# Estimates from a network trained on simulations for real and hypothetical materials (not calculations)

Calculations on C8H12O4 in P-1, No. 2 with ML-r2SCAN+rVV10 shifted to the HSE06 gap yield a RI at 589 nm of 1.7.

Calculations on Ga4Sb3As in P-43m with ML-r2SCAN+rVV10 shifted to the HSE06 gap yield a RI at 589 nm of 4.4.

With ML-r2SCAN shifted to the HSE06 gap, we obtain for RbVO(SeO4)2 in P21/c, No. 14 a RI at 589 nm of 1.9.

Calculations on Rb2Sb2Se3Te in P1, No. 1 with ML-r2SCAN+rVV10 shifted to the HSE06 gap yield a RI at 589 nm of 3.3.

Calculations on SrBi2V2S9 in C2/m, No. 12 with ML-r2SCAN shifted to the HSE06 gap yield a RI at 589 nm of 3.5.

With ML-r2SCAN shifted to the HSE06 gap, we obtain for Ca2Sb2S7 in Imma a RI at 589 nm of 3.1.

Calculations on GdBrCl in Pm with ML-r2SCAN+rVV10 shifted to the HSE06 gap yield a RI at 589 nm of 2.4.

Calculations on Sr2CeSnO6 in C2/m, No. 12 with ML-r2SCAN+U shifted to the HSE06 gap yield a RI at 589 nm of 2.0.